At the ML-r2SCAN+rVV10 level, P2<sub>1</sub>/c Ba<sub>3</sub>As<sub>14</sub>(010) on a Fd-3m La<sub>2</sub>Hf<sub>2</sub>O<sub>7</sub>(110) substrate, fit 2 shows an interface dipole of 1.2 eV.

At the ML-r2SCAN+rVV10 level, R-3m AgInO<sub>2</sub>(01-12) on a P2/c InNbO<sub>4</sub>(11-1) substrate shows an interface dipole of -0.6 eV.

At the ML-r2SCAN+rVV10 level, P2<sub>1</sub> HfZrO<sub>4</sub>(001) [ferroelectric hafnia (100)] on a P-3m1 HfS<sub>2</sub>(0001) substrate shows an interface dipole of 0.3 eV.

According to ML-r2SCAN+rVV10, F-43m BeTe(110) on a P6/mmm Li<sub>3</sub>N(10-10) substrate has an interface dipole of 1.4 eV.

According to ML-r2SCAN+rVV10, Fd-3m ZnAl<sub>2</sub>O<sub>4</sub>(110) on a Fm-3m MgSe(100) substrate has an interface dipole of 0.5 eV.

At the ML-r2SCAN+rVV10 level, Fm-3m Ag(111) on a R3m InSe(0001) substrate shows an interface dipole of 0.2 eV.

At the ML-r2SCAN+rVV10 level, R-3 YI<sub>3</sub>(0001) on a Cmc2<sub>1</sub> ZrGeTe<sub>4</sub>(010) substrate shows an interface dipole of -0.1 eV.

At the ML-r2SCAN+rVV10 level, P-3m1 Pr<sub>2</sub>O<sub>2</sub>S(0001) on a C2/c Y<sub>2</sub>SiO<sub>5</sub>(10-1) substrate shows an interface dipole of -0.8 eV.

According to ML-r2SCAN+rVV10, Pnnm RuP<sub>2</sub>(010) on a F-43m CdS(110) substrate has an interface dipole of 0.3 eV.

At the ML-r2SCAN+rVV10 level, Fm-3m Pt(100) on P21/c La2SiO5(100) shows an interface dipole of 2.6 eV.

According to ML-r2SCAN+rVV10, I-42m Cu2CdGeSe4(103) on I-42d CuGaS2(110) has an interface dipole of -0.2 eV.

At the ML-r2SCAN+rVV10 level, Fm-3m PbF<sub>2</sub>(110) on a Fm-3m CdO(100) substrate shows an interface dipole of -0.1 eV.

According to ML-r2SCAN+rVV10, Pnma TiSi(001) on an I4/mmm Dy<sub>2</sub>O<sub>2</sub>Te(103) substrate has an interface dipole of 0.6 eV.

According to ML-r2SCAN+rVV10, R-3c Zr<sub>3</sub>O(10-11) on a P2<sub>1</sub>/m ZrS<sub>3</sub>(001) substrate has an interface dipole of -1.4 eV.

At the ML-r2SCAN+rVV10 level, Pnma GeS(001) on a Fm-3m CdF<sub>2</sub>(110) substrate, fit 2 shows an interface dipole of 0.1 eV.

According to ML-r2SCAN+rVV10, I4/mmm Pt<sub>2</sub>Si(112) on an Ia-3 Sc<sub>2</sub>O<sub>3</sub>(100) substrate has an interface dipole of 1.5 eV.

According to ML-r2SCAN+rVV10, P2<sub>1</sub>/c CaTiSiO<sub>5</sub>(100) on a P-3m1 Mg<sub>3</sub>Sb<sub>2</sub>(10-11) substrate has an interface dipole of -0.1 eV.

According to ML-r2SCAN+rVV10, C2/m TaAs<sub>2</sub>(20-1) on a Pnnm FeSe<sub>2</sub>(101) substrate has an interface dipole of 0.5 eV.

According to ML-r2SCAN+rVV10, Pm-3m Ca<sub>3</sub>SnO(110) on an I4<sub>1</sub>/amd Mg<sub>2</sub>NF(100) substrate has an interface dipole of 0.2 eV.

According to ML-r2SCAN+rVV10, Pm-3m Ca<sub>3</sub>BiN(110) on an I4/m Ba<sub>2</sub>CaWO<sub>6</sub>(001) substrate has an interface dipole of -0.1 eV.

According to ML-r2SCAN+rVV10, Fm-3m NiO(100) on R-3m RbSmS2(10-14) has an interface dipole of 0.7 eV.

At the ML-r2SCAN+rVV10 level, P-3m1 Sm<sub>2</sub>O<sub>2</sub>Se(01-11) on an I4/mmm Ba<sub>2</sub>ZrO<sub>4</sub>(001) substrate shows an interface dipole of 2.1 eV.

At the ML-r2SCAN+rVV10 level, Pmn2<sub>1</sub> Ag<sub>3</sub>PS<sub>4</sub>(100) on a Fd-3m Ge(111) substrate shows an interface dipole of 0.0 eV.

At the ML-r2SCAN+rVV10 level, Fm-3m BaTe(100) on a F-43m ZnSe(100) substrate, fit 2 shows an interface dipole of -1.2 eV.

According to ML-r2SCAN+rVV10, F-43m GaN(110) on a R-3c Ga<sub>2</sub>O<sub>3</sub>(0001) substrate has an interface dipole of 0.3 eV.

At the ML-r2SCAN+rVV10 level, Fm-3m NbN(100) on a Pnma SnSe(100) substrate, fit 2 shows an interface dipole of -0.4 eV.

At the ML-r2SCAN+rVV10 level, Fd-3m Lu2Ti2O7(110) on Fm-3m PbSe(110) shows an interface dipole of -0.5 eV.

According to ML-r2SCAN+rVV10, Amm2 KNbO<sub>3</sub>(100) on a C2/m Ga<sub>2</sub>O<sub>3</sub>(100) substrate has an interface dipole of -2.8 eV.

According to ML-r2SCAN+rVV10, P4/nmm ZrSiSe(001) on a Fddd RuAl<sub>2</sub>(101) substrate has an interface dipole of 0.4 eV.

At the ML-r2SCAN+rVV10 level, P2<sub>1</sub>/m HfS<sub>3</sub>(001) on a Pm-3m SrTiO<sub>3</sub>(100) substrate shows an interface dipole of -0.5 eV.

At the ML-r2SCAN+rVV10 level, Pbcn V<sub>2</sub>C(010) on an I-42d CdSnAs<sub>2</sub>(110) substrate shows an interface dipole of -1.0 eV.

At the ML-r2SCAN+rVV10 level, Pnma YCrO<sub>3</sub>(001) on a Pmc2<sub>1</sub> InGaN<sub>2</sub>(100) [wurtzite (11-20)] substrate shows an interface dipole of -0.5 eV.